Li2CuTeMoO8 in P-1, no. 2 by ML-r²SCAN → hole mass 12.0 m_e
Pb2SnO(SeO3)2ClF in P2_1, no. 4 by ML-r²SCAN → hole mass 3.8 m_e
Ba2AlSe3 in C2/m, no. 12 by ML-r²SCAN+rVV10 → hole mass 1.67 m_e
CaCo2MnO6 in Cm, no. 8 by ML-r²SCAN → hole mass 5.4 m_e
Ta3AsNb6O24 in R3, no. 146 by ML-r²SCAN → hole mass 6.8 m_e
Ca3Si2As4 in C2/c, no. 15 by ML-r²SCAN → hole mass 0.68 m_e
Tl2CeF6 in Immm, no. 71 by ML-r²SCAN → hole mass 2.17 m_e
Na3Sc3Ge3Se8S4 in P2_1, no. 4 by ML-r²SCAN+rVV10 → hole mass 1.26 m_e
LiTlHgSe2 in C2/m by ML-r²SCAN+rVV10 → hole mass 0.71 m_e
MoB2S4 in P-6, no. 174 by ML-r²SCAN+rVV10 → hole mass 1.00 m_e
BaYAuTe2S in Cmcm, no. 63 by ML-r²SCAN+rVV10 → hole mass 0.44 m_e
K4Ce2MgZnO8 in P31m by ML-r²SCAN → hole mass 4.8 m_e
lorenzenite (Na2Ti2Si2O9) by ML-r²SCAN → hole mass 5.8 m_e
LaGaSe2 in P2_1/m, no. 11 by ML-r²SCAN+rVV10 → hole mass 0.40 m_e
Na3SbTe4 in I-43m by ML-r²SCAN → hole mass 0.84 m_e
Ca3Cr2O8 in C2/m, no. 12 by ML-r²SCAN+U → hole mass 5.2 m_e
Ho2(CO3)(OH)4 in P-1, no. 2 by ML-r²SCAN+rVV10 → hole mass 6.3 m_e
Cu2MgTiSe4 in I-42m, no. 121 by ML-r²SCAN → hole mass 1.49 m_e
Ba3YMg2B2SbO12 in R-3 by ML-r²SCAN → hole mass 7.0 m_e
BaCu4O3 in Cmcm by ML-r²SCAN → hole mass 1.28 m_e
Na5PS4Br2 in Amm2, no. 38 by ML-r²SCAN+rVV10 → hole mass 2.09 m_e
NiMoF6 in R-3, no. 148 by ML-r²SCAN+U → hole mass 15.1 m_e
SiC2H4F4 in P-1 by ML-r²SCAN → hole mass 5.5 m_e
Dy9SiGe2Au3Se21 in P-1, no. 2 by ML-r²SCAN → hole mass 1.82 m_e